Estimated by a model fitted to DFT

Compound, Functional, Remark, Result
TiSe (10-10) [P63/mmc]/YSi2 (101) [I41/amd] stack, estimated r²SCAN+rVV10, -, work of separation per unit area 1.5 J/m^2
TiAl(101) on ZrSiO4(100) (zircon structure), estimated r²SCAN+rVV10, this method failed a lab check: a work of adhesion's change between two substrates, interface separation energy 1.3 J/m^2